Approximate values from a learned model

Ti3O3N2 (space group Cmcm, No. 63), Mn at the Ti position by ML-DFT-HSE06 (remark: further charges may be stable) => donor level (+/0) above E_v 0.5 eV
Pnma bismuth sulfide (100) on Pnma antimony trisulfide (100) by ML-r2SCAN+rVV10 with HSE06 band edges => valence band lineup (Bi2S3 measured from Sb2S3) -0.4 eV
YMgAlSe4(001) surface (space group I-4m2, No. 119) by ML-DFT-r2SCAN => surface formation energy 0.4 J/m²
Mg8Pt2Ag(110) surface (space group Pmn21, No. 31) by ML-DFT-r2SCAN => electron work function 3.5 eV
junction between AlSb0.875As0.125 and InP0.375As0.625 (substrate: InP(001)) by ML-HSE06 with spin–orbit coupling (remark: this method failed a lab check) => conduction band lineup (InAs0.625P0.375 measured from AlAs0.125Sb0.875) -0.9 eV
N12H16Se2 (space group P6122, No. 178) by ML-r2SCAN+rVV10 => estimated E_g 3.5 eV
Ba2PbWO6 (space group C2/m, No. 12) by ML-r2SCAN+rVV10 => bulk modulus B_0 113 GPa
amorphous tantalum aluminum oxide (Al/(Ta+Al) = 0.46) by an ML model of a learned potential => volumetric mass density 5.5 g/cm^3